Machine-learning estimates, not calculations

Compound & Functional & Remark & W$_{sep}$ [J m⁻²] \\
\hline
Im$\bar{3}$m Ra (110) on an I$\bar{4}$2m NiSi$_3$P$_4$ (102) substrate & ML-predicted r2SCAN+rVV10 & this method failed a lab check: work of separation & 1.48 \\
P$\bar{6}$m2 InSe (0001) on an I4/mmm Ba$_2$HfS$_4$ (001) substrate & ML-predicted r2SCAN+rVV10 & - & 0.3 \\
Pm-3m FeCo(110) on P-4m2 AlGaAs2(100) [zincblende (110)] & ML-predicted r2SCAN+rVV10 & this method failed a lab check: work of separation & 2.46 \\
Y(0001) on RhSi(001) (FeSi structure) & ML-predicted r2SCAN+rVV10 & this method has passed no lab check, and failed one on pairs that react & 3.4 \\
Cmcm TaB (001) on an Im$\bar{3}$m Fe (110) substrate & ML-predicted r2SCAN+rVV10 & - & 4.27 \\
R$\bar{3}$m AgScO$_2$ (0001) on a R$\bar{3}$m B$_6$O (01$\bar{1}$2) substrate & ML-predicted r2SCAN+rVV10 & - & 1.72 \\
Fm$\bar{3}$m TbAs (100) on an I4/mmm WSi$_2$ (110) substrate & ML-predicted r2SCAN+rVV10 & - & 1.89 \\
Pnma ZrGe (110) on an I4$_1$/amd HfSiO$_4$ (101) substrate & ML-predicted r2SCAN+rVV10 & this method failed a lab check: work of separation & 1.38 \\